Task: estimate the ML-HSE06 hybrid DFT result for a substitutional antimony impurity at the selenium site in tetragonal Al2BiSe4 (P4/nnc) (remark: further charges may be stable).
Answer: acceptor level (0/-1) above Ev 1.06 eV